Estimated by a model fitted to DFT

monoclinic HfO2 (space group P21/c), complex of Be at a Hf site and a missing O atom by ML-predicted HSE06 (remark: shallow levels aren't counted) → (+2/0) level measured from the valence band maximum 1.09 eV